Estimates from a network trained on simulations for real and hypothetical materials:

Compound & Symmetry & System & Functional & Result \\
\hline
hexagonal titanium palladium arsenide (TiPdAs) & P$\bar{6}$2m & - & ML-r2SCAN & elastic tensor component C$_{44}$ 67.1 GPa \\
triclinic cobalt molybdenum silicide (CoMo$_{12}$Si$_{23}$) & P1 & - & ML-r2SCAN & average volume per atom 13.4 A^3/atom \\
orthorhombic Zr$_{3}$Co$_{4}$Rh$_{2}$Ga$_{2}$ intermetallic & Immm & - & ML-PBEsol & average volume per atom 14.4 A^3/atom \\
monoclinic BaSb$_{10}$O$_{10}$S$_{6}$ & C2/c & - & ML-r2SCAN & estimated lowest direct bandgap including spin-orbit interaction 2.13 eV \\
orthorhombic SrPtAl$_{4}$ intermetallic & Cmcm & - & ML-r2SCAN & reflectance at 550 nm 60.0 % \\
orthorhombic manganese magnesium nitride (Mn$_{2}$Mg$_{2}$N) & Pmma & - & ML-r2SCAN & DOS at the Fermi level 0.313 per eV per atom \\
hexagonal Cd$_{4}$SnGe$_{2}$Cl$_{18}$ & P6$_{3}$ & - & ML-r2SCAN+rVV10 shifted to the HSE06 gap & V-number 20.3 \\
tetragonal ordered CdTe$_{0.5}$Se$_{0.5}$ & I$\bar{4}$2d & at T = 300 K & ML-r2SCAN & κ$_{lat}$ (c axis) 3.8 W/(m·K) \\